Estimated by a model fitted to DFT

| Crystal | Functional | Remark | Ideal work of separation [J m-2] |
|---|---|---|---|
| P63/mmc Ti3Al(10-10) on P63/mmc Co(10-11) | ML-predicted r2SCAN+rVV10 | - | 4.76 |
| P21/c MoO2(10-1) on Fd-3m Ge(110) | ML-predicted r2SCAN+rVV10 | this method failed a lab check: work of separation | 1.21 |
| tetragonal CuAl2(110)/hexagonal YCu5(10-10) | ML-predicted r2SCAN+rVV10 | - | 2.82 |
| film of Li(110) on B-terminated NbB2(0001) | ML-predicted r2SCAN+rVV10 | this method has passed no lab check, and failed one on pairs that react | 3.82 |